formula  symmetry  case  method  surface formation energy [J m-2]
Y2FeCo3  R3m  (0001) surface  ML-r²SCAN  1.46
NaMgSnSb  P212121  (110) surface  ML-r²SCAN  0.41